Surrogate-model predictions

polar orthorhombic hafnium dioxide, vacancy-mediated indium diffusion on the hafnium sublattice, 5- charge state; surrogate r2SCAN; migration barrier: 2.34 eV